## CrSb(10-10) (P6₃/mmc) on top of GaO₂H(100) (Pnma)
ML-r2SCAN+rVV10 with HSE06 band edges results
remark: this method failed a lab check
n-type SBH: 1.37 eV

## TiN(100) (Fm-3m) on top of Zn₃Mo₂O₉(001) (P2₁/m)
ML-r2SCAN+rVV10 with HSE06 band edges results
remark: this method failed a lab check
n-type SBH: 0.82 eV

## ScRh₃(111) (Pm-3m) on top of HfO₂(100) (P4₂/nmc)
ML-r2SCAN+rVV10 with HSE06 band edges results
remark: this method failed a lab check
n-type SBH: 2.38 eV

## I4/mcm Ir3Si(001) on Fd-3m MgAl2O4(100)
ML-r2SCAN+rVV10 with HSE06 band edges results
remark: this method failed a lab check
n-type SBH: 3.34 eV